A machine-learned model estimated all of the following values to approximate the stated functional; they are not calculations or measurements. Some random noise has been added.

For reference, the estimated HSE06 neutral-state binding energy for the S_Ge substitutional defect and F occupying one Ge site side by side in Ge is 2.4 eV.
For reference, the estimated r2SCAN+rVV10 work of adhesion (energy per area to part the interface into relaxed surfaces, leaving the impurity where the energy is lower) for Pd(001) deposited over O at 0.89 monolayer coverage on W-ended W2B(001) (CuAl2 structure) (remark: this method has passed no lab check, and failed one on pairs that react) is 1.3 J/m2.
With estimated r2SCAN, the bulk-to-interface segregation energy for one Pd atom in an interstitial position at an interface site in the Cr3Si/Si(110) stack (remark: an idealized interface) is -2.0 eV.
What does estimated HSE06 give for the binding energy (drop in energy from two distant neutral defects to one neutral pair) of substitutional In on the Ti site adjacent to a single F atom replacing O in rutile TiO2? about 3.72 eV.
This section concerns the vacancy-centred S2V cluster in silicon with a single Ag interstitial attached, whose sequential binding energy (energy with which the preformed neutral cluster holds one further neutral interstitial) in estimated HSE06 is 3.3 eV.
What does estimated HSE06 give for the binding energy (cost of moving the two defects far apart, all species neutral) of the Al interstitial next to substitutional vanadium on the Al site in α-Al2O3? 2.3 eV.
Question: For a substitutional Sn atom at the plane of contact between Pt and Si(110) (remark: an idealized interface), what is the interface segregation energy in estimated r2SCAN? Answer: about -0.9 eV.
Going by estimated r2SCAN, the energy of segregation (dopant at the optimal interface site minus dopant in the semiconductor) for a substitutional S atom at the interface between RuO2 and Si(001) (remark: an idealized interface) should be -2.8 eV.
The entry for Au(001) in contact with baddeleyite-type HfO2(-111) across an interface containing S impurities at 1.0e15 cm⁻² (remark: not checked against measurements) records the estimated r2SCAN relaxed adhesion energy (work per area to split the interface, minimized over which surface keeps the impurity) as about 0.2 J/m².
Going by estimated r2SCAN, the segregation energy (energy change on moving the dopant from inside the semiconductor to its most stable interface site) for an interstitial vanadium atom at the Si(001) face beneath a layer of MgIn (remark: an idealized interface) should be -1.5 eV.
The value we adopt for the estimated r2SCAN segregation energy (energy change on moving the dopant from inside the semiconductor to its most stable interface site) of a single Nb interstitial at an interface site in the Hf5Ge3/Si(111) stack (remark: an idealized interface) is -2.6 eV.
Estimated work of separation (relaxed, with the impurity staying on whichever surface gives the lower energy) for the interface between Ir(111) and rock salt-type KCl(001) containing 5.1 Si atoms per square nanometre (remark: this method failed a lab check: a work of adhesion's change between two substrates) (estimated r2SCAN+rVV10): 0.3 J/m².
With estimated r2SCAN, the segregation energy (minimum dopant energy over interface sites minus its energy within the semiconductor) for Nb at an interstitial site where Y5Ge3 meets Ge(111) (remark: an idealized interface) is -3.7 eV.
The estimated r2SCAN+rVV10 functional places the work of separation after relaxation for the Sb(0001)/Nb-ended NbB2(0001) (aluminium diboride structure) junction incorporating H at an areal density of 2.8 nm^-2 (remark: this method has passed no lab check, and failed one on pairs that react) at about 1.6 J/m².
The estimated r2SCAN data give the relaxed separation energy per unit area for the Cd(0001)/SnO(001) (litharge structure) interface after the addition of 8.7e14 H atoms per square centimetre (remark: not checked against measurements) as 0.21 J/m².
According to estimated HSE06, the binding energy of the added interstitial for a single Te3V defect in silicon after capturing an extra Zr atom between lattice sites (remark: all defects neutral) equals 1.2 eV.
Checked the estimated r2SCAN+rVV10 relaxed adhesion energy (work per area to split the interface, minimized over which surface keeps the impurity) for the Ru(0001)-on-Si-ended La2SiO5(010) (X1 oxyorthosilicate structure) interface carrying 1.6 C atoms per square nanometre (remark: this method failed a lab check: a work of adhesion's change between two substrates) and got 1.2 J/m².
